Estimates, from a fitted model

For each compound: ML-estimated high-frequency dielectric constant; ML-estimated bulk modulus [GPa]; ML-estimated Debye temperature [kelvins]
Cl1 Co1 is 4.46 30 220
Ge3 O9 W2 is 3.98 58 350
I6 O35 Tc4 is 4.22 23 240
H1 N1 O3 is 2.42 14 280
Mg1 O7 S2 is 2.35 36 440
Al1 S1 is 5.9 32 320
Hg3 Mg1 O9 Ta2 is 4.74 130 290
TbGaSe3 is 6.9 54 230
LiHo3H10 is 6.0 68 450
B3 O14 P2 Sc2 Y1 is 3.11 140 660
O6 Pd2 Te1 is 8.3 170 400
Co2MoCu2O8 is 5.6 100 380
Si1 Zn2 is 15.8 77 410
Ba0.6Eu0.4S is 4.85 48 240
Al1 H1 Se1 (P2_1/m, No. 11) is 4.41 18 240
Co2 F8 Sr1 is 2.37 40 300
In1.2Sc0.8O3 is 3.96 180 500
Ba1 O4 Sm2 is 4.14 110 360
I1.84Br0.16O7 is 3.86 25 250
Al2 Ni1 S4 is 6.0 52 350
NiCo2F6 is 2.28 110 440
YSc3Cl12 is 3.15 18 230
Mn2 O8 W3 is 5.5 160 380
O13 Pb4 Ti2 V2 is 5.2 58 270
Co2 Na5 Te5 is 5.7 19 160
Al1 As1 Mn1 O1 is 7.3 77 340
Eu1 K1 P1 is 7.5 29 220
TlPBrCl3 is 4.17 14 130
Ba4SrCu4Cl4O7 is 4.20 58 280
Al1 Bi1 Te3 is 14.8 30 160
K3 Nb1 S4 (Pnma, No. 62) is 3.78 19 200
Ag0.9Cs0.1Br is 4.16 26 130